Formula & Functional & Remark & Static relative permittivity \\
\hline
melt-quenched amorphous Zr-Y-Si-O (cation ratio Zr:Y:Si = 72:19:9) & ML-DFT (r2SCAN) & a learned potential made the glass & 21 \\
melt-quenched amorphous Hf$_{23.5}$Al$_{13.2}$O$_{56.3}$N$_7$ & ML-DFT (r2SCAN) & a learned potential made the glass & 17 \\
melt-quenched amorphous B$_{0.526}$C$_{0.126}$N$_{0.347}$:H (5 at.% H, density 2.895 g/cm³) & ML-DFT (r2SCAN) & a learned potential made the glass & 10 \\
melt-quenched amorphous Hf-W-O (cation ratio Hf:W = 57:43) & ML-DFT (r2SCAN) & a learned potential made the glass & 13 \\
amorphous Si55La45 oxynitride with 9% N & ML-DFT (r2SCAN) & a learned potential made the glass & 14 \\
amorphous Si49La36Ge10W5 oxide & ML-DFT (r2SCAN) & a learned potential made the glass & 11 \\
melt-quenched amorphous Si$_{21.5}$Al$_{14.1}$B$_{3.5}$O$_{43.8}$N$_{17}$ & ML-DFT (r2SCAN) & a learned potential made the glass & 6.5 \\
melt-quenched amorphous Al-Hf-Mg-Nb-O (cation ratio Al:Hf:Mg:Nb = 36:31:29:4) & ML-DFT (r2SCAN) & a learned potential made the glass & 13 \\
melt-quenched amorphous Si-Al-O (cation ratio Si:Al = 67:33) & ML-DFT (r2SCAN) & a learned potential made the glass & 4.7 \\
amorphous Te47Sc33Hf20 oxide & ML-DFT (r2SCAN) & a learned potential made the glass & 17 \\
melt-quenched amorphous Ti-Al-O (cation ratio Ti:Al = 64:36) & ML-DFT (r2SCAN) & a learned potential made the glass & 21 \\
melt-quenched amorphous antimony-selenium-sulfur (70 at.% Sb, 9 at.% Se and 21 at.% S) & ML-DFT (r2SCAN) & a learned potential made the glass & 38 \\
melt-quenched amorphous Hf-Zn-Al-Sn-O (cation ratio Hf:Zn:Al:Sn = 39:24:22:15) & ML-DFT (r2SCAN) & a learned potential made the glass & 15 \\
melt-quenched amorphous P/Ti-doped SiO$_2$ (12 cation % P and 11 cation % Ti) & ML-DFT (r2SCAN) & a learned potential made the glass & 4.5 \\
amorphous Ta84La9Ni7 oxide & ML-DFT (r2SCAN) & a learned potential made the glass & 19 \\
melt-quenched amorphous Al$_{30.8}$La$_{14.5}$O$_{28.5}$N$_{26.3}$ & ML-DFT (r2SCAN) & a learned potential made the glass & 16 \\
melt-quenched amorphous In-Nb-Zr-W-O (cation ratio In:Nb:Zr:W = 53:21:17:9) & ML-DFT (r2SCAN) & a learned potential made the glass & 19 \\
melt-quenched amorphous Ga-Zn-Ge-O (cation ratio Ga:Zn:Ge = 58:25:17) & ML-DFT (r2SCAN) & a learned potential made the glass & 11 \\
melt-quenched amorphous Hf$_{18.1}$Al$_{12.1}$Si$_{10.1}$O$_{29.8}$N$_{29.8}$ & ML-DFT (r2SCAN) & a learned potential made the glass & 15 \\
melt-quenched amorphous (Al$_{0.84}$Sc$_{0.09}$La$_{0.07}$)$_2$O$_3$ & ML-DFT (r2SCAN) & a learned potential made the glass & 11 \\
melt-quenched amorphous Y-Zr-Al-O (cation ratio Y:Zr:Al = 58:26:16) & ML-DFT (r2SCAN) & a learned potential made the glass & 19 \\
melt-quenched amorphous B$_{32.6}$Si$_{8.1}$O$_{47.4}$N$_{11.9}$ & ML-DFT (r2SCAN) & a learned potential made the glass & 3.9 \\
melt-quenched amorphous aluminum-nitrogen-hydrogen (39 at.% Al, 35 at.% N and 26 at.% H, density 2.561 g/cm³) & ML-DFT (r2SCAN) & a learned potential made the glass & 8 \\
melt-quenched amorphous Ta-Zr-Hf-O (cation ratio Ta:Zr:Hf = 41:38:21) & ML-DFT (r2SCAN) & a learned potential made the glass & 21 \\
melt-quenched amorphous In-Sn-Zn-Hf-O (cation ratio In:Sn:Zn:Hf = 36:29:22:13) & ML-DFT (r2SCAN) & a learned potential made the glass & 16 \\
amorphous Ga56Cu29Ta15 oxide & ML-DFT (r2SCAN) & a learned potential made the glass & 13 \\
amorphous In12Ge88 & ML-DFT (r2SCAN) & a learned potential made the glass & 26 \\
melt-quenched amorphous germanium-antimony-selenium-sulfur (15 at.% Ge, 20 at.% Sb, 29 at.% Se and 36 at.% S) & ML-DFT (r2SCAN) & a learned potential made the glass & 12 \\
melt-quenched amorphous Al-Hf-Mg-O (cation ratio Al:Hf:Mg = 54:31:15) & ML-DFT (r2SCAN) & a learned potential made the glass & 12 \\
melt-quenched amorphous Te-Al-Sn-B-O (cation ratio Te:Al:Sn:B = 48:20:19:13) & ML-DFT (r2SCAN) & a learned potential made the glass & 13 \\
amorphous P35Ag11S54 & ML-DFT (r2SCAN) & a learned potential made the glass & 11 \\
melt-quenched amorphous W-Zn-O (cation ratio W:Zn = 55:45) & ML-DFT (r2SCAN) & a learned potential made the glass & 11 \\